Values estimated by a neural network

We ran ML-HSE06 on a learned potential's paths on migration of the oxygen vacancy in MgZnGeO4 in Imma, No. 74 (ion charge: -2, path: the easiest) and found that its migration barrier is 1.08 eV.